TiN(100) on Au(111); ML-r2SCAN+rVV10; work function of TiN minus that of Au: -2.4 eV
Ce6NdZrO12 (Pnma); ML-r2SCAN+U and HSE06; ε_ionic: 16
YbRhIn (P6̄2m); ML-r²SCAN; average interband contribution to Im(ε) in the 800–2500 nm range: 54
MnH₄P₂O₆ (C2/c); ML-r2SCAN+U shifted to the HSE06 gap; photovoltaic efficiency limit of a 0.5 μm film from direct optical transitions: 0 %